Approximate values from a learned model (not first-principles results)

ML-r2SCAN meta-GGA predicts that Mo₁₂Cr₂Ba₃S₁₉ [No. 123] has an imaginary dielectric function ε_2 (interband only) at 1.5 eV of 5.61.
ML-r2SCAN meta-GGA predicts that PdY₃Ge₃ [No. 12] has an imaginary dielectric function ε_2 (interband only) at 1.5 eV of 15.4.
ML-r2SCAN meta-GGA predicts that TiFe₂₁Ag₆SbPd₃ [No. 107] has an imaginary dielectric function ε_2 (interband only) at 1.5 eV of 25.3.
ML-r2SCAN meta-GGA gives Zn₆ZrY₂Se₆S₃ [No. 115] an imaginary dielectric function ε_2 (interband only) at 1.5 eV of 1.85.
ML-r2SCAN meta-GGA predicts that Bi₂NPd [No. 123] has an imaginary dielectric function ε_2 (interband only) at 1.5 eV of 17.6.
ML-r2SCAN meta-GGA predicts that GaZnBa₂ [No. 225] has an imaginary dielectric function ε_2 (interband only) at 1.5 eV of 17.5.
ML-r2SCAN meta-GGA predicts that Al₃FeZrSc [No. 166] has an imaginary dielectric function ε_2 (interband only) at 1.5 eV of 24.7.
ML-r2SCAN meta-GGA predicts that Ga₂MoRu [No. 123] has an imaginary dielectric function ε_2 (interband only) at 1.5 eV of 24.4.
ML-r2SCAN+rVV10 predicts that HgAsSb [R-3m] has an imaginary dielectric function ε_2 (interband only) at 1.5 eV of 22.8.
ML-r2SCAN meta-GGA predicts that SrMnP₄Pd₂Rh [No. 148] has an imaginary dielectric function ε_2 (interband only) at 1.5 eV of 18.9.
ML-r2SCAN meta-GGA gives Ba2Ni3ZnP4 [P-4m2] an imaginary dielectric function ε_2 (interband only) at 1.5 eV of 8.8.
ML-r2SCAN meta-GGA predicts that Sn₂In₂Sr [No. 44] has an imaginary dielectric function ε_2 (interband only) at 1.5 eV of 23.2.
ML-r2SCAN meta-GGA gives Y₄Tl₂Po₂Ru₂O₁₁ [No. 164] an imaginary dielectric function ε_2 (interband only) at 1.5 eV of 2.68.
ML-r2SCAN meta-GGA predicts that V4Ge2BiS [P-6m2] has an imaginary dielectric function ε_2 (interband only) at 1.5 eV of 24.0.
ML-r2SCAN meta-GGA predicts that Zn₂Pt₅ [No. 15] has an imaginary dielectric function ε_2 (interband only) at 1.5 eV of 37.1.
ML-r2SCAN meta-GGA gives PtGa₆Zn [No. 123] an imaginary dielectric function ε_2 (interband only) at 1.5 eV of 44.2.